CaY<sub>2</sub>Ga<sub>6</sub> [P6/mmm, No. 191] / ML-r2SCAN / rms Fermi velocity: 6.07 ×10⁵ m/s
Cu4OF5 [Pmn21] / ML-r2SCAN / elastic constant (C33): 133 GPa
KCuSb<sub>2</sub>Se<sub>4</sub> [C2, No. 5] / ML-r2SCAN+rVV10 / universal anisotropy index: 2.68
La<sub>2</sub>Fe<sub>9</sub>Si [Immm, No. 71] / ML-r2SCAN / density: 7.13 g/cm³
Li3La2AcTe6 [P-421m] / ML-r2SCAN+rVV10 / distance to the next valence band: 0.039 eV
Cu<sub>2</sub>MnZr<sub>2</sub>O<sub>8</sub> [C2, No. 5] / ML-HSE06, on the structure from r2SCAN+U, of the electrons alone, at long wavelengths / birefringence: 0.193
Ba<sub>3</sub>Pt<sub>2</sub> [R-3m, No. 166] / ML-r2SCAN / lowest plasma frequency: 2.34 eV
Ba<sub>3</sub>AlNi<sub>3</sub>B<sub>2</sub>O<sub>3</sub> [Imm2, No. 44] / ML-r2SCAN / elastic constant (C12): 54 GPa
Nb2FeNiSn2 [I-42d] / ML-r2SCAN / isochoric specific heat at 298 K: 0.256 J/(g K)
YTh<sub>2</sub>Mg<sub>6</sub> [Fm-3m, No. 225] / ML-r2SCAN / daylight through a 10 nm film: 23.0 %
Eu<sub>2</sub>Ru<sub>2</sub>Zn [Cmmm, No. 65] / ML-r2SCAN / size of the spin polarisation at Fermi level: 34.9 %
Nb2B2As [Pmmn] / ML-r2SCAN / rms Fermi velocity: 5.30 ×10⁵ m/s